Predictions of a model fitted to DFT for materials that may not exist.

formula  space group  system  functional  remark  result
MgAg14Hg7As11P7  C2/c  Hg and As on each other's sites, charge: 0  ML-r2SCAN+rVV10  -  energy to exchange two nearby atoms 0.6 eV
Na3TlSb4Se6  C2/m, No. 12  (31-2) slab  ML-r2SCAN+rVV10  -  ionization potential 4.5 eV
HfZr on top of a-Al2O3, with 7 O/nm² at the interface  -  -  ML-r²SCAN  a learned potential made the glass  unrelaxed work of separation 2.5 J/m²
Ga2CdSiP4  I-4, No. 82  -  ML-r2SCAN and HSE06  -  static dielectric constant 11
1L-ZrNCl on a ZrSiSe electrode  -  -  ML-r2SCAN+rVV10 with HSE06 band edges  this method failed a lab check  electron barrier 0.4 eV
InAs0.875P0.125/Al0.3125Ga0.6875As0.8125Sb0.1875 on InP(001)  -  -  ML-HSE06 + SOC  this method failed a lab check  hole barrier from the first layer into the second 0.0 eV
W3MoNiMg3O12  P21/c, No. 14  -  ML-r2SCAN+U  without LO-TO splitting  highest zone-center phonon frequency 792 cm⁻¹
intermetallic Sr4InPtRh  Cmcm, No. 63  -  ML-r²SCAN  -  estimated band gap 0.0 eV
intermetallic SrAg2Ca2  C2/m, No. 12  -  ML-r²SCAN  -  plasma frequency 3.5 eV
In8Te3W9O48  P-3m1, No. 164  -  ML-HSE06  -  static dielectric constant 9
lanthanum vanadium oxide (LaVO4)  I41/amd, No. 141  -  ML-r²SCAN  without LO-TO splitting  highest zone-center phonon frequency 885 cm⁻¹
Cu alloyed with Be (T = 500 K)  -  -  ML-r²SCAN  -  free energy of segregation to grain boundaries -0.4 eV